These calculated values have been blurred a little, so none is exact.

For an interstitial Na atom at the Si<sub>0.5</sub>Ge<sub>0.5</sub>-on-Si(001) interface (areal density 1.69 × 10¹⁴ cm⁻²) (remark: the alloy is an ordered stand-in), the partition energy in Si<sub>0.5</sub>Ge<sub>0.5</sub> relative to Si at the approximate r2SCAN level of theory is about -0.3 eV.
The approximate r2SCAN data give the impurity energy in bulk germanium relative to bulk silicon for substitutional Mg on Ge or Si sites at the Ge/Si(111) interface (areal density 1.95 × 10¹⁴ cm⁻²) as -0.90 eV.
According to approximate HSE06, the (+/0) level relative to the valence band maximum for a pair made of a substitutional S impurity and a substitutional Be impurity (S<sub>C</sub>–Be<sub>C</sub>) in cubic carbon (C) (Fd-3m) (remark: at or just beyond a band edge in HSE06) equals about -0.2 eV.
In the case of Ga on Zn's site next to S on O's site in wurtzite ZnO (P63mc), the E(d = 3.79 Å) − E(nearest pair) for q = +1 (lowest found) from approximate r2SCAN is about -0.3 eV.
The approximate HSE06 result for the binding energy (positive if bound) for neutral pair from neutral constituents of a pair made of the O vacancy and substitutional Hf on the La site (V<sub>O</sub>–Hf<sub>La</sub>) in hexagonal lanthanum oxide (P-3m1) (remark: a level of Hf_La(0) may be missing) is 0.1 eV.
Entry for a substitutional Sn impurity (Ge or Si site) at the Si<sub>0.75</sub>Ge<sub>0.25</sub>-on-Si(001) interface (areal density 1.69 × 10¹⁴ cm⁻²) (remark: the alloy is an ordered stand-in): approximate r2SCAN solute segregation energy ΔE<sub>seg</sub> referenced to a bulk-like site in Si = about -0.04 eV.
